Surrogate-model predictions for real and hypothetical materials:

| Formula | Theory | Remark | Ideal work of separation (W_sep) [J/m²] |
|---|---|---|---|
| P4/mbm Hf3Ge2(100) on Fd-3m LuRh2(100), fit 4 | ML-r²SCAN+rVV10 | this method failed a lab check | 4.28 |